Neural-network predictions for real and hypothetical materials (not calculations):

LaGaO₃/La₀.₅Y₀.₅Al₀.₂₅Sc₀.₇₅O₃ on a (001) SrTi₀.₇₅Ge₀.₂₅O₃ substrate by an ML model of a dielectric-dependent hybrid + SOC (remark: this method failed a lab check) => valence band offset ΔEv (positive if lower in the second layer) -0.1 eV
monoclinic Sr₃YTa₇TeO₂₅ [P2₁/c], Nd_Sr, in the growth that favours it most by ML-r2SCAN with HSE06 band edges (remark: further charges may be stable) => defect formation enthalpy with the Fermi energy at midgap -0.3 eV
monoclinic MgAl₂GeP₄ [Pc] by ML-DFT-r2SCAN => B0 80 GPa
Pb(001) on CdF2(111) (fluorite structure) by ML-r2SCAN+rVV10 (remark: this method failed a lab check) => ideal work of separation 0.4 J m⁻²
film of Ag(001) on rock salt-structured ZrC(110) by ML-r2SCAN+rVV10 (remark: this method failed a lab check) => ideal work of separation 2.4 J m⁻²
orthorhombic RbGaOF₂(120) slab [Pbcm] by ML-DFT-r2SCAN => surface energy σ 0.4 J m⁻²
amorphous SiO2/HfO2 with an oxide layer of 50% La and 50% Sc by ML-DFT-r2SCAN (remark: a learned potential made the glass; this method failed a lab check; the HfO2 is largely crystalline) => threshold voltage shift -0.42 V
β-AlGa₀.₇₅In₀.₂₅O₃/β-Ga₀.₅Al₁.₅O₃ on a (2̄01) β-Al₀.₂₅In₀.₂₅Ga₁.₅O₃ substrate by an ML model of a dielectric-dependent hybrid + SOC (remark: this method failed a lab check) => conduction band offset ΔEc (positive if lower in the first layer) 0.5 eV
Mn12ZrO20 [I23], neutral Mn vacancy, Mn-rich by ML-DFT-r2SCAN => formation energy 4.3 eV
tetragonal Y₂ReSi₂ [P4/mbm] by ML-DFT-r2SCAN => modulus of elasticity in shear 86 GPa
CdS0.25Te0.75/Hg0.5625Mg0.4375Te on CdTe(001) by ML-HSE06 + SOC (remark: this method failed a lab check) => valence band offset ΔEv (positive if lower in the second layer) -0.1 eV
Ba2NF [R-3m], at 300 K by ML-DFT-r2SCAN => kL (no isotope scattering) 1.7 W/mK
orthorhombic RbTlCl₄ [Cmc2₁] by ML-r2SCAN and r2SCAN+rVV10 => low-frequency dielectric constant 8
Zn2AgAl [P4/mmm] by ML-DFT-r2SCAN => modulus of elasticity in shear 25 GPa
SmTc2As2 [I4/mmm], (116) surface by ML-DFT-r2SCAN => work function φ 4.0 eV
nickel-niobium-calcium metallic glass (61 at.% Ni, 27 at.% Nb and 12 at.% Ca) by ML-DFT-r2SCAN (remark: a learned potential made the glass) => mass density (ρ) 7.3 g cm⁻³